Surrogate-model predictions

ML-HSE06 run on 3C-SiC, nearest-neighbour configuration of Sn at a site normally held by C and Ba occupying one Si site finished: binding energy (positive if they attract) (Ba_Si(-2) + Sn_C(0) → Ba_Si–Sn_C(-2)) = 0.56 eV
ML-predicted HSE06 run on silicon, interstitial Cr next to interstitial N finished: binding energy at E_F = the conduction band's bottom = 1.89 eV
surrogate HSE06 run on monoclinic HfO2, K_i-O_i pair finished: binding energy (positive if they attract) (between neutral defects) = 3.34 eV
estimated HSE06 run on α-Al2O3, beryllium interstitial beside a C_Al substitution finished: charge-neutral pair binding energy = 5.01 eV
estimated HSE06 run on α-quartz SiO2, Nb on the Si sublattice as a nearest neighbour of a single B atom replacing Si finished: binding energy of the complex formed via B_Si(0) + Nb_Si(+1) → B_Si–Nb_Si(+1) = 0.43 eV
ML-HSE06 run on C-type Sc2O3, complex of Na in place of one Sc atom and Sn at a Sc site finished: binding energy (positive if they attract) (Na_Sc(0) + Sn_Sc(+1) → Na_Sc–Sn_Sc(+1)) = 0.25 eV
estimated HSE06 run on InGaZnO4 (P2/m), Se_O substitutional defect with the Sn_In substitutional defect as its nearest neighbour, an ordered alloy finished: binding energy (positive if they attract) (Fermi level at the valence band's top) = -1.33 eV
ML-estimated HSE06 run on wurtzite ZnO (P63mc), P occupying one Zn site next to the Na interstitial finished: binding energy for all-neutral constituents = -0.33 eV
estimated HSE06 run on 2H-WSe2, Be replacing a W atom beside Be at a W site finished: binding energy associated with Be_W(-2) + Be_W(-1) → Be_W–Be_W(-3) = 0.09 eV
estimated HSE06 run on zinc-blende ZnS, Al_Zn-Li_i complex finished: defect-pair binding energy for Al_Zn(+1) + Li_i(-1) → Al_Zn–Li_i(0) = 0.75 eV
estimated HSE06 run on hexagonal La2O3, Sc_La-Zr_La complex finished: binding energy when E_F lies at the conduction band's bottom = -0.04 eV
ML-predicted HSE06 run on HfZrO4 (Pc), vacancy of Hf next to interstitial O, an ordered alloy finished: association energy for v_Hf(-4) + O_i(-2) → v_Hf–O_i(-6) = -0.12 eV
ML-predicted HSE06 run on bixbyite In2O3, complex of Te on the O site and a K atom at an interstitial site finished: stabilization energy of the pair in Te_O(+2) + K_i(+1) → Te_O–K_i(+3) = -0.44 eV
surrogate HSE06 run on zinc-blende AlAs, complex of N on the As site and interstitial H finished: stabilization energy of the pair in N_As(0) + H_i(+1) → N_As–H_i(+1) = 1.06 eV
ML-HSE06 run on zinc-blende SiGe, Ni at a site normally held by Ge immediately neighbouring B at a site normally held by Si, an ordered alloy finished: binding energy (positive if they attract) (between neutral defects) = 0.49 eV
ML-HSE06 run on cubic GaAs, Al_Ga-Cl_As complex finished: complex binding energy for total charge +2 = 0.16 eV
ML-predicted HSE06 run on cubic BN, Cl_N-H_i complex finished: binding energy with pair and constituents neutral = 3.2 eV
ML-estimated HSE06 run on CuAu-type InGaAs2, complex of the Ga vacancy and Re on the Ga sublattice at nearest-neighbour separation, an ordered alloy finished: binding energy (positive if they attract) (Fermi level at the valence band's top) = 0.77 eV
ML-estimated HSE06 run on wurtzite GaN (P63mc), phosphorus in place of one nitrogen atom paired with an extra, interstitial potassium atom finished: binding energy (positive if they attract) (P_N(0) + K_i(+1) → P_N–K_i(+1)) = 0.18 eV
ML-HSE06 run on β-Ga2O3, Si on O's site next to interstitial Li finished: energy lowering upon pairing, Si_O(0) + Li_i(+1) → Si_O–Li_i(+1) = 0.29 eV
estimated HSE06 run on rock-salt MgO, nearest-neighbor pair of tin in place of one magnesium atom and substitutional sodium on the magnesium sublattice finished: energy released by the reaction Na_Mg(-1) + Sn_Mg(0) → Na_Mg–Sn_Mg(-1) = 0.1 eV
ML-HSE06 run on wurtzite AlN, nearest-neighbor pair of a vacancy on the Al site and the Al vacancy finished: binding energy of the pair in charge state -3 = -0.14 eV
estimated HSE06 run on litharge-type SnO, single Br atom replacing O and substitutional La on the Sn site side by side finished: binding energy at E_F = mid-gap = 0.22 eV
estimated HSE06 run on rhombohedral LaAlO3 (R-3c), V_La-Li_i complex finished: binding energy (positive if they attract) (v_La(-1) + Li_i(+1) → v_La–Li_i(0)) = 1.82 eV
ML-HSE06 run on germanium, Ru_Ge-O_i complex finished: energy released by the reaction Ru_Ge(+1) + O_i(0) → Ru_Ge–O_i(+1) = 0.33 eV
surrogate HSE06 run on zinc-blende ZnTe, tellurium vacancy beside silver in place of one zinc atom finished: binding energy when E_F lies at the valence band's top = 0.71 eV
ML-estimated HSE06 run on bixbyite Y2O3, Sr_Y-O_i pair finished: association energy for Sr_Y(-1) + O_i(-2) → Sr_Y–O_i(-3) = -0.38 eV
ML-estimated HSE06 run on C (Fd-3m), In on C's site next to Mg on C's site finished: binding energy at E_F = the conduction band's bottom = 0.12 eV
ML-estimated HSE06 run on zircon-type HfSiO4, P on the Si sublattice and Cu substituting for Si on neighbouring sites finished: neutral-state association energy = 5.63 eV
estimated HSE06 run on cassiterite (SnO2), missing tin atom beside beryllium in place of one tin atom finished: neutral-state association energy = 1.96 eV
estimated HSE06 run on β-Si3N4, P at a site normally held by Si immediately neighbouring an extra Si atom between lattice sites finished: charge-conserving binding energy for P_Si(+1) + Si_i(+2) → P_Si–Si_i(+3) = -1.31 eV
estimated HSE06 run on cubic BAs, Sc substituting for B and a single Zr atom replacing B side by side finished: binding energy of the pair in charge state +1 = 0.09 eV